Be4Al7GaSi4N16 [Pc] by ML-r2SCAN meta-GGA -> cohesive energy 5.73 eV/atom
NiF2 (nickelous fluoride) [P42/mnm] by ML-r²SCAN0, of the electrons alone, at long wavelengths -> refractive index 1.541